Estimates for ideal, clean interfaces

Calculations on Pm-3m TaIr3(100) on Pnma PdSi(011) with ML-r2SCAN+rVV10 yield a W_sep of 4.14 J m⁻².
With ML-r2SCAN+rVV10, we obtain for the HfC(100) (Fm-3m)/NbGe2(10-10) (P6222) interface a W_sep of 2.45 J m⁻².
With ML-r2SCAN+rVV10, we obtain for the ScSe(100) (Fm-3m)/ZrRu(111) (Pm-3m) interface a W_sep of 2.76 J m⁻².
Calculations on the Fe3Al(100) (Fm-3m)/InGaP2(001) (P-4m2) [zincblende (100)] interface with ML-r2SCAN+rVV10 (remark: this method failed a lab check: work of separation) yield a W_sep of 3.06 J m⁻².